{"compound": "cubic TiSiO4", "space_group": "No. 216", "system": "As_Si, defect formation energy minimized over growth conditions", "method": "ML-r2SCAN with HSE06 band edges", "remark": "further charges may be stable", "formation energy (E_F = E_g/2) [eV]": 0.80}
{"compound": "scheelite-type RbIO4", "method": "ML-HSE06", "formation energy per atom [eV atom⁻¹]": -0.62}